These calculated values have been blurred a little, so none is exact.

When monolayer BiOCl stacked on monolayer PbI2 is treated with approximate r²SCAN+rVV10 with HSE06 band edges, the conduction-band offset (top layer minus the bottom layer) is about -0.5 eV.
In approximate r²SCAN+rVV10 with HSE06 band edges, the conduction-band offset (top layer minus the bottom layer) associated with monolayer SnS2 stacked on monolayer WSeTe (remark: unreliable, as it has next to no gap) is -1.87 eV.
Result for monolayer PtSSe stacked on monolayer MoSe2, approximate r²SCAN+rVV10 with HSE06 band edges level, conduction-band offset (top layer minus the bottom layer): about -0.63 eV.
Within approximate r²SCAN+rVV10 with HSE06 band edges, the conduction-band offset (top layer minus the bottom layer) for Mo0.25W0.75Te2 on MoTe2 comes to 0.56 eV.
Modelling ZrSSe on Mo0.25W0.75Se2 with approximate r²SCAN+rVV10 with HSE06 band edges, one finds that the conduction-band offset (top layer minus the bottom layer) is about -1.52 eV.
The entry for monolayer HfS3 stacked on monolayer SnS2 records the approximate r²SCAN+rVV10 with HSE06 band edges conduction-band offset (top layer minus the bottom layer) as -0.35 eV.
The approximate r²SCAN+rVV10 with HSE06 band edges data give the conduction-band offset (top layer minus the bottom layer) for monolayer PdSe2 stacked on monolayer MoSe2 as 0.64 eV.
The conduction-band offset (top layer minus the bottom layer) obtained with approximate r²SCAN+rVV10 with HSE06 band edges for monolayer SnS stacked on monolayer MoS2 is 1.2 eV.
The conduction-band offset (top layer minus the bottom layer) for MoSeTe on HfS2 (remark: unreliable, as it has next to no gap), according to approximate r²SCAN+rVV10 with HSE06 band edges, is about 1.4 eV.
The approximate r²SCAN+rVV10 with HSE06 band edges functional places the conduction-band offset (top layer minus the bottom layer) for InSe on ZrSe2 at about 1.08 eV.
For reference, the approximate r²SCAN+rVV10 with HSE06 band edges conduction-band offset (top layer minus the bottom layer) for monolayer PtSSe stacked on monolayer MoSe2 is about -0.27 eV.
The approximate r²SCAN+rVV10 with HSE06 band edges prediction for the conduction-band offset (top layer minus the bottom layer) of monolayer CF stacked on monolayer HfNBr is about -0.40 eV.
The approximate r²SCAN+rVV10 with HSE06 band edges number for the conduction-band offset (top layer minus the bottom layer) of monolayer Mo0.25W0.75Se2 stacked on monolayer MoSeTe is -0.54 eV.
Here the conduction-band offset (top layer minus the bottom layer) for monolayer PtSSe stacked on monolayer PbFI is given by approximate r²SCAN+rVV10 with HSE06 band edges as about 0.32 eV.
Method: approximate r²SCAN+rVV10 with HSE06 band edges; property: conduction-band offset (top layer minus the bottom layer); structure: monolayer SrFI stacked on monolayer SnS; value: 1.17 eV.
